Estimates, from a fitted model

Columns: ML-estimated bulk modulus [GPa]; ML-estimated heat conductivity [W/mK]; ML-estimated modulus of rigidity [GPa]; ML-estimated characteristic Debye temperature [kelvins]
La0.96Eu0.04Fe4Sb12 = 91, 1.82, 59, 308
TiEu2 = 20.1, 4.00, 12.2, 150
GdPd3B0.352Si0.088 = 146, 15.2, 46.9, 249
cubic SrO3W (Pm-3m) = 199, 60, 90, 436
Ge2S3 = 19.6, 3.04, 14.1, 222
H2CoO3 = 35.5, 3.74, 25.6, 417
ErSAs3 = 72, 2.94, 38.7, 283
Cs3Re8O21 = 158, 4.11, 73, 319